Estimated by a model fitted to DFT

{"compound": "P-3m1 Ti2O(0001)/F-43m CdS(110)", "method": "ML-r2SCAN+rVV10", "remark": "this method failed a lab check: work of separation", "work of separation [J/m²]": 2.68}
{"compound": "I-42d CuAlTe2(103)/P-3m1 BaMg2Sb2(10-11)", "method": "ML-r2SCAN+rVV10", "work of separation [J/m²]": 0.49}